Rough figures, taken from calculations and perturbed at random.

Within the approximate r2SCAN (VASP, relaxed, force limit: 0.01) approximation, the E_seg (bulk → site) for sample 8 of the Si/amorphous Ti0.50Si0.50 junction with Si replaced by B at site 11 of the film (neighbour shell of 7 Ti and 2 Si) takes the value -0.57 eV.
Our approximate HSE06 (VASP, unrelaxed, k points: 2) estimate of the E_seg (bulk → site) for wide sample 5 of the Si/amorphous Ti0.50Si0.50 junction with Si replaced by As at site 11 of the film (coordination shell of 4 Ti and 3 Si) is about -0.66 eV.
The approximate HSE06 (Ansatz, unrelaxed) prediction for the E_seg (bulk → site) of P for Si in the film (site 11, with 8 Ti and 1 Si as neighbours) at a contact of amorphous Ti0.50Si0.50 on Si, sample 14 is -1.2 eV.
Based on approximate HSE06 + SOC, the E_seg (bulk → site) for gallium substituted for silicon at site 5 (next to 2 Ti and 3 Si) in atomic layer 1 of wide sample 9 of an amorphous Ti0.50Si0.50 contact on silicon is estimated at -1.51 eV.
Applied to Se for Ge in the film (site 12, with 4 Ti and 2 Ge as neighbours) at a contact of amorphous Ti0.50(Si,Ge)0.50 on Si0.5Ge0.5, wide sample 7, approximate r2SCAN (Ansatz, on VASP's structure, force limit: 0.01) gives the E_seg (bulk → site) as -2.22 eV.
For As for Si in plane 3 (site 1, with 4 Si as neighbours) at a contact of amorphous Ti0.33Si0.67 on Si, sample 1, the E_seg (bulk → site) at the approximate HSE06 + SOC level of theory is about -1.01 eV.
According to approximate r2SCAN (VASP, unrelaxed), the E_seg (bulk → site) for As for Ge in plane 3 (site 1, with 4 Ge as neighbours) at a contact of amorphous Ti0.50Ge0.50 on Ge, sample 2 equals -0.4 eV.
Here the E_seg (bulk → site) for the tin dopant replacing silicon at site 1 of atomic plane 4 (coordinated by 4 Si) at the interface between silicon and amorphous Mo0.33Si0.67, sample 3 is given by approximate HSE06 (VASP, unrelaxed, k points: 2, spin orbit: False) as 0.40 eV.
With exchange and correlation described by approximate HSE06 + SOC, the E_seg (bulk → site) for the phosphorus dopant replacing silicon at site 2 of atomic plane 1 (coordinated by 4 Si) at the interface between silicon and amorphous Ti0.33Si0.67, sample 2 is -0.76 eV.
